Machine-learning estimates, not calculations

{"compound": "Im-3m Na(100) on Fddd TiSi2(001)", "method": "ML-predicted r2SCAN+rVV10", "ideal work of separation [J/m²]": 0.83}
{"compound": "Cd(0001) on NiSi2(111) (fluorite structure)", "method": "ML-predicted r2SCAN+rVV10", "remark": "this method has passed no lab check, and failed one on pairs that react", "ideal work of separation [J/m²]": 1.29}
{"compound": "R-3m PtCoO2(0001) on Pm-3m LuMg(110)", "method": "ML-predicted r2SCAN+rVV10", "ideal work of separation [J/m²]": 6.14}
{"compound": "cubic LaPd3(111) on a rhombohedral PdCoO2(01-12) substrate", "method": "ML-predicted r2SCAN+rVV10", "ideal work of separation [J/m²]": 2.17}
{"compound": "I4/mcm W5Si3(101) on Pnma LaGaO3(110)", "method": "ML-predicted r2SCAN+rVV10", "remark": "this method failed a lab check: work of separation", "ideal work of separation [J/m²]": 2.23}
{"compound": "cubic NaCl(100) on a hexagonal MoS2(0001) substrate", "method": "ML-predicted r2SCAN+rVV10", "ideal work of separation [J/m²]": 0.26}
{"compound": "Cmcm TiSi2(001) on I41md TaP(001)", "method": "ML-predicted r2SCAN+rVV10", "ideal work of separation [J/m²]": 4.23}
{"compound": "I-42d CuInSe2(110) on F-43m BeS(110)", "method": "ML-predicted r2SCAN+rVV10", "ideal work of separation [J/m²]": 0.23}
{"compound": "Pm-3n Nb3Te(110) on P6/mmm MgB2(10-11)", "method": "ML-predicted r2SCAN+rVV10", "ideal work of separation [J/m²]": 4.1}
{"compound": "rhombohedral ZnPdF6(01-12) on a tetragonal Bi2MgO6(101) substrate", "method": "ML-predicted r2SCAN+rVV10", "ideal work of separation [J/m²]": 0.79}
{"compound": "hexagonal Mg(0001) on a tetragonal Hf3Te2(001) substrate", "method": "ML-predicted r2SCAN+rVV10", "ideal work of separation [J/m²]": 0.46}
{"compound": "orthorhombic TiSi(210) on a hexagonal YB2(10-11) substrate", "method": "ML-predicted r2SCAN+rVV10", "ideal work of separation [J/m²]": 2.22}
{"compound": "Pb(001)/Sn-terminated Ti2SnC(0001)", "method": "ML-predicted r2SCAN+rVV10", "remark": "this method has passed no lab check, and failed one on pairs that react", "ideal work of separation [J/m²]": 1.1}
{"compound": "cubic NdHg(100) on an orthorhombic YGe(001) substrate", "method": "ML-predicted r2SCAN+rVV10", "ideal work of separation [J/m²]": 1.9}
{"compound": "hexagonal Cd(0001) on a W(111) [Pm-3n] substrate", "method": "ML-predicted r2SCAN+rVV10", "ideal work of separation [J/m²]": 2.94}
{"compound": "P42/mnm MnO2(100) on P21/c La2SiO5(010)", "method": "ML-predicted r2SCAN+rVV10", "ideal work of separation [J/m²]": 1.15}
{"compound": "hexagonal Y5Si3(10-10) on a cubic LaP(100) substrate", "method": "ML-predicted r2SCAN+rVV10", "remark": "this method failed a lab check: work of separation", "ideal work of separation [J/m²]": 1.7}
{"compound": "Pnma PtSi(011) on Pnma Ca3SiO(110)", "method": "ML-predicted r2SCAN+rVV10", "remark": "this method failed a lab check: work of separation", "ideal work of separation [J/m²]": 2.07}
{"compound": "cubic Fe(100) on a trigonal CaMg2Bi2(10-11) substrate", "method": "ML-predicted r2SCAN+rVV10", "remark": "this method failed a lab check: work of separation", "ideal work of separation [J/m²]": 1.6}
{"compound": "cubic LaZn(110) on a cubic OsSi(110) substrate", "method": "ML-predicted r2SCAN+rVV10", "remark": "this method failed a lab check: work of separation", "ideal work of separation [J/m²]": 3.27}
{"compound": "hexagonal NbN(10-10) on a tetragonal Zr2Si(211) substrate", "method": "ML-predicted r2SCAN+rVV10", "ideal work of separation [J/m²]": 3.67}
{"compound": "Fm-3m Ni(100) on C2/m TaAs2(20-1)", "method": "ML-predicted r2SCAN+rVV10", "ideal work of separation [J/m²]": 3.25}
{"compound": "hexagonal YCu5(11-21) on an orthorhombic RuB2(001) substrate", "method": "ML-predicted r2SCAN+rVV10", "ideal work of separation [J/m²]": 4}
{"compound": "TiAl(101)/Y2Si2O7(110)", "method": "ML-predicted r2SCAN+rVV10", "remark": "this method failed a lab check: a work of adhesion's change between two substrates", "ideal work of separation [J/m²]": 1.2}